Compound, Space group, Case, Theory, Remark, Result
Sc5Pt4Hg, R-3m, (01-18) surface, ML-r2SCAN, -, vacuum work function 3.6 eV
TaN on GaN(10-10), -, -, ML-r2SCAN with HSE06 band edges, this method failed a lab check, electron Schottky barrier 0.5 eV
"junction between HgCdTe (Hg content 68.75%) and MgSTe (Te content 68.75%), strained to CdTe (001)", -, -, ML-HSE06 + spin-orbit coupling, this method failed a lab check, conduction band offset ΔEc (positive if lower in Hg0.6875Cd0.3125Te) 1.5 eV
W2Pt4Ni3Al2Sc5, No. 127, -, ML-r2SCAN, -, plasma frequency ωp 2.7 eV